Estimated by a model fitted to DFT

ML-predicted HSE06 gives a nearest-neighbor pair of the gallium vacancy and yttrium substituting for gallium in β-Ga2O3 a Fermi-level-dependent binding energy at the host's own trapped hole's level of -0.04 eV.
estimated HSE06 predicts that a nearest-neighbor pair of a Sc atom occupying a Zr site and Ba at a Zr site in zircon, ZrSiO4 has a binding energy (positive if they attract) (Ba_Zr(-1) + Sc_Zr(-1) → Ba_Zr–Sc_Zr(-2)) of 0.02 eV.
surrogate HSE06 predicts that the Ba_Zr-Ca_Zr complex in monoclinic ZrO2 in P21/c has a binding energy (positive if they attract) (Fermi level at mid-gap) of -0.45 eV.
ML-estimated HSE06 predicts that C substituting for Se paired with Sn in place of one W atom in bulk 2H-WSe2 has a binding energy when E_F lies at the valence band's top of 0.35 eV.
ML-HSE06 predicts that a complex of Cl on the O site and Ta replacing a Zn atom in wurtzite ZnO has a binding energy of the neutral pair of -0.73 eV.
ML-predicted HSE06 predicts that the 1NN complex of the Hf-on-Ga substitution with the Be-on-Ga substitution in wurtzite GaN has a charge-neutral pair binding energy of 3.38 eV.
ML-HSE06 gives the first-neighbour pair formed by O substituting for S and an extra F atom between lattice sites in bulk 2H-MoS2 an association energy for O_S(0) + F_i(-1) → O_S–F_i(-1) of 0.34 eV.
surrogate HSE06 predicts that palladium on the silicon site paired with substitutional sulfur on the silicon sublattice in diamond cubic Si in Fd-3m has a binding energy (positive if they attract) (between neutral defects) of 1.77 eV.